Estimated by a model fitted to DFT

{"formula": "YOF", "sg": "R3̄m, #166", "case": "Y-vacancy-assisted migration of Y-site Mn, rhombohedral, charge state -2", "xc": "ML-estimated r2SCAN", "migration barrier [eV]": 3.17}
{"formula": "zinc-blende boron arsenide", "case": "Pt diffusing interstitially, q = +1", "xc": "ML-r2SCAN", "migration barrier [eV]": 1.25}
{"formula": "anatase titanium dioxide", "case": "F diffusing interstitially, q = -1", "xc": "ML-estimated HSE06", "migration barrier [eV]": 0.46}
{"formula": "zinc selenide", "case": "Fe diffusing interstitially, q = 0", "xc": "surrogate r2SCAN", "migration barrier [eV]": 0.48}
{"formula": "orthorhombic disilicon dinitride oxide", "case": "Lu diffusing interstitially, q = +1", "xc": "ML-estimated r2SCAN", "migration barrier [eV]": 1.12}
{"formula": "3C-silicon carbide", "case": "migration of the Zn(Si)–V(Si) pair, q = -4", "xc": "ML-predicted r2SCAN", "migration barrier [eV]": 3.82}
{"formula": "rhombohedral LAO", "case": "Mo diffusing interstitially, q = +1", "xc": "ML-predicted r2SCAN", "migration barrier [eV]": 1.59}
{"formula": "gallium arsenide", "case": "Si diffusing interstitially, q = +1", "xc": "ML-r2SCAN", "migration barrier [eV]": 0.83}
{"formula": "YF3", "sg": "Pnma", "case": "N migration by the interstitial mechanism, orthorhombic, charge +1", "xc": "ML-estimated r2SCAN", "migration barrier [eV]": 1.03}
{"formula": "fluorite-type nickel disilicide", "case": "H diffusing interstitially", "xc": "estimated r2SCAN", "migration barrier [eV]": 0.6}
{"formula": "cuprite copper(I) oxide", "case": "P diffusing interstitially, q = -1", "xc": "surrogate HSE06", "migration barrier [eV]": 0.68}
{"formula": "zircon-type ZrSiO₄", "case": "As diffusing interstitially, q = -1", "xc": "ML-HSE06", "migration barrier [eV]": 0.65}